ML-HSE06 predicts that K2TiW3O12 (space group R-3) has an electronic contribution to the dielectric constant of 4.14.

ML-r2SCAN gives V₂FeCo₂CuRh₂ (space group C2/m, #12) an estimated bandgap energy of 0.00 eV.

ML-HSE06+SOC gives the Al₀.₇₅Ga₀.₂₅As₀.₂₅Sb₀.₇₅/Al₀.₆₈₇₅Ga₀.₃₁₂₅As₀.₄₃₇₅Sb₀.₅₆₂₅ heterojunction (substrate: In₀.₅₆₂₅Ga₀.₄₃₇₅P(110)) (remark: this method failed a lab check) a conduction band offset ΔE_c (positive if lower in Al₀.₇₅Ga₀.₂₅As₀.₂₅Sb₀.₇₅) of 0.13 eV.

ML-r2SCAN+rVV10 gives MgZn₃S₄ (space group I4₁md, #109) a G of 28.7 GPa.